Machine-learning estimates, not calculations

| Formula | Method | Remark | Work of separation [J/m²] |
|---|---|---|---|
| P6222 NbGe2(0001) on P63mc CdSe(0001)A | ML-r2SCAN+rVV10 | this method failed a lab check: work of separation | 1.1 |
| film of Pt(110) on SiC(110) (F4̄3m) | ML-r2SCAN+rVV10 | this method failed a lab check: work of separation | 3.8 |